Estimates only: a machine-learned model predicted what each named method would give, and no value below is a calculation or measurement. Some random noise has been added.

For the Al interstitial located at the Si(001)/In0.8Nb0.2O1.7 boundary (remark: an idealized interface; a learned potential made the glass), the dopant segregation energy (best interface site relative to the semiconductor interior, negative if the interface is preferred) at the ML-r²SCAN level of theory is -4.05 eV.
If ML-r²SCAN is used for the Pd interstitial at the interface of Si(110) with an overlayer of CoSi2 (remark: an idealized interface), the resulting bulk-to-interface segregation energy is about -1.5 eV.
Question: For the TaCr2/Si(111) interface with one C atom in an interstitial position (remark: an idealized interface), what is the interface segregation energy in ML-r²SCAN? Answer: -2.7 eV.
The ML-r²SCAN prediction for the segregation energy of interstitial Ta at the buried interface of C49-TiSi2-covered SiGe(110) (remark: an idealized interface) is -2.90 eV.
Q: What is the ML-r²SCAN segregation energy (dopant energy at the best interface site minus that inside the semiconductor) for a substitutional Bi atom at the boundary between SiGe(001) and a film of Rh (remark: an idealized interface)? A: -1.5 eV.
Within the ML-r²SCAN approximation, the minimum segregation energy (interface minus semiconductor interior, at the most favourable site) for substitutional Mg located at the Ge(111)/CoSi2 boundary (remark: an idealized interface) takes the value -0.66 eV.
Method: ML-r²SCAN; property: best-site segregation energy (interface minus semiconductor interior); structure: As substituting for Ge where GdSi2 (ThSi2 type) meets Ge(001) (remark: an idealized interface); value: -2.11 eV.
Based on ML-r²SCAN, the interface segregation energy (referenced to the dopant inside the semiconductor, negative if the best interface site attracts it) for an interstitial vanadium atom where BeAu meets Si(111) (remark: an idealized interface) is estimated at about -2.0 eV.
Our ML-r²SCAN estimate of the interfacial segregation energy (energy at the preferred interface site, taking the semiconductor interior as zero) for the Sn-on-Si substitution at the buried interface of TiIr-covered Si(001) (remark: an idealized interface) is about -0.64 eV.
